CrHF (space group P4/nmm, tetragonal), at 300 K / ML-r²SCAN / ω at 90% κ_ph accumulation 228 cm-1
RbSb (space group Pbca, orthorhombic), at 300 K / ML-r2SCAN+rVV10 / ω at 90% κ_ph accumulation 58 cm-1